Estimates from a network trained on simulations for possibly hypothetical materials:

| compound | symmetry | functional | remark | result |
|---|---|---|---|---|
| film of B₆P (011̄2) on GaBN₂ (100) [Pmc2₁] [wurtzite (11-20)] | - | ML-r2SCAN+rVV10 with HSE06 band edges | - | valence band lineup (B₆P measured from GaBN₂) 0.9 eV |
| P42/mnm RuO2(100) on R3m InSe(0001) | - | ML-r2SCAN+rVV10 with HSE06 band edges | this method failed a lab check | electron Schottky barrier 0.8 eV |
| film of CuBr (100) on Cu₂ZnGeTe₄ (100) | - | ML-r2SCAN+rVV10 with HSE06 band edges | - | valence band lineup (CuBr measured from Cu₂ZnGeTe₄) -0.6 eV |
| monoclinic Ga₉H₁₈S₂Cu | P2₁ | ML-r2SCAN+rVV10 | - | hole eff. mass 3.2 m_e |
| SrVO₃/diamond (111) Schottky contact | - | ML-r2SCAN | - | interfacial energy 2.4 J/m2 |
| monoclinic CaMnHf₂Se₆ | C2/m | ML-r2SCAN+rVV10 | - | formation energy from the elements -1.6 eV/atom |
| orthorhombic Ca₄Ga₃Al | Pmm2 | ML-r2SCAN | - | bulk elastic modulus 39 GPa |
| orthorhombic Cs₂MgSF₂ | Pnma | ML-r2SCAN | - | clamped-ion permittivity ε∞ computed with the r2SCAN functional 2.8 |